Calculated results with some random noise added

Crystal  Space group  Case  Theory  Remark  Result
4H-SiC  -  Si at a C site beside Ga on the Si site  approximate HSE06  Ga_Si–Si_C can rearrange into a lower defect  charge-conserving binding energy for Ga_Si(-1) + Si_C(0) → Ga_Si–Si_C(-1) 0.27 eV
HfO2  Pca21  Si atom occupying a Hf site beside Mg substituting for Hf  approximate HSE06  some electrons of Mg_Hf–Si_Hf(-4) may be the host's own; Mg_Hf–Si_Hf(-4) may not be converged  energy gain upon Mg_Hf(-2) + Si_Hf(-2) → Mg_Hf–Si_Hf(-4) 0.52 eV